About these data: all values are estimated by a machine-learned model of the named method and are neither calculated nor measured. Some random noise has been added.

Our estimated HSE06 hybrid DFT estimate of the Eb (neutral defects, > 0 is attractive) for Mn(i)–Ta(i) in zinc-blende GaP (F-43m, no. 216) is 1.94 eV.
The value we adopt for the estimated HSE06 hybrid DFT E_bind for neutral defects (> 0 is attractive) of an interstitial Ag atom complexed with a missing Ti atom (Ag_{i}–v_{Ti}) in rutile TiO2 (P42/mnm) is 6.14 eV.
Estimated HSE06 hybrid DFT predicts the complex binding energy (neutral defects, positive if bound) for a vacant O site adjacent to an Ag substitutional on Cu in Cu2O (Pn-3m) to be 0.6 eV.
The estimated HSE06 hybrid DFT prediction for the binding energy of the complex (positive means attraction) for neutral pair from neutral constituents of the bismuth–chlorine complex (Bi_Te–Clᵢ) in zinc-blende cadmium telluride (F4̄3m) is 1.2 eV.
This section concerns 1L MoTe2 containing a single manganese atom replacing Te and the platinum adatom as nearest neighbours, whose neutral binding energy (referenced to the two isolated neutral defects, positive if pairing is favoured) in estimated HSE06 hybrid DFT is 2.4 eV.
Entry for 1L WSe2 with an added carbon atom on top of the layer sitting right next to one boron atom adsorbed on the sheet: estimated HSE06 hybrid DFT neutral-state binding energy = 1.0 eV.
